The numbers that follow are not calculations or measurements: all are machine-learned estimates of what the specified method would give. Some random noise has been added.

If ML-estimated r²SCAN+rVV10 is used for the Y (0001)/MoB (112) (α-MoB type) interface with 2.6e14 nitrogen atoms per square centimetre (remark: this method has passed no lab check, and failed one on pairs that react), the resulting work of separation after relaxation is about 3.2 J/m^2.
The ML-estimated HSE06 hybrid DFT value of the sequential binding energy (energy with which the preformed neutral cluster holds one further neutral interstitial) for diamond cubic elemental silicon containing interstitial aluminum attached to a dopant-vacancy complex of composition Ga4V is 2.7 eV.
Q: What is the ML-estimated r2SCAN meta-GGA segregation energy per atom (most stable interface position minus a position inside the semiconductor) for the Bi_Si substitutional defect sitting between the a-La₀.₈Si₀.₂O₁.₆ film and the Si (100) surface (remark: an idealized interface; a learned potential made the glass)? A: 0.0 eV.
The ML-estimated r²SCAN+rVV10 number for the work of separation of V (110) on ZrO₂ (110) (polar orthorhombic hafnia structure) with 8.1 magnesium atoms per square nanometre trapped beneath the film (remark: this method failed a lab check: a work of adhesion's change between two substrates) is 1.7 J/m^2.
As for interstitial ruthenium at the Si (111) face beneath a layer of YRh (remark: an idealized interface), the interfacial segregation energy (energy at the preferred interface site, taking the semiconductor interior as zero) with ML-estimated r2SCAN meta-GGA comes out at -2.42 eV.
ML-estimated r²SCAN+rVV10 | the Pt (111)-on-Ga₂O₃ (100) (β-gallia structure) interface carrying nitrogen at a coverage of 0.38 ML (remark: this method failed a lab check: a work of adhesion's change between two substrates) | work of separation | 0.51 J/m^2
Within the ML-estimated r²SCAN+rVV10 approximation, the work of separation for the interface between NiAl (110) and Ni₂B (112) (CuAl2 type) containing fluorine at 11.5 atoms per nm² (remark: this method has passed no lab check, and failed one on pairs that react) takes the value about 0.79 J/m^2.
Within ML-estimated r2SCAN meta-GGA, the relaxed adhesion energy (work per area to split the interface, minimized over which surface keeps the impurity) for InTaO₄ (010) (wolframite type) covered first with 13.1 atoms of boron per square nanometre and then with Pt (001) (remark: not checked against measurements) comes to about 1.7 J/m^2.
ML-estimated HSE06 hybrid DFT puts the binding energy Eb (energy cost of separating the pair) for neutral pair from neutral constituents for the Au_Be–F_O pair in bromellite (beryllium oxide) at 6.72 eV.
Our ML-estimated HSE06 hybrid DFT estimate of the pairing energy (energy released on pairing) for neutral defects for a complex of As at the O position and Te at the O position in zircon-type hafnium silicate is about 1.2 eV.
Turning to the B2AsV cluster in silicon (Si), the ML-estimated HSE06 hybrid DFT total complex binding energy (summed formation energies of the neutral constituents minus that of the neutral cluster) amounts to about 2.90 eV.
In ML-estimated HSE06 hybrid DFT, the binding energy (positive if they attract) (between neutral defects) associated with C on Y's site next to N on O's site in cubic Y2O3 (Ia-3) is 5.98 eV.
The ML-estimated HSE06 hybrid DFT functional places the complex binding energy (neutral pair from neutral constituents, positive = bound) for Hf at an interstitial site complexed with Pt at an interstitial site (Hfᵢ–Ptᵢ) in zinc-blende indium monophosphide (F4̄3m) at about 0.7 eV.
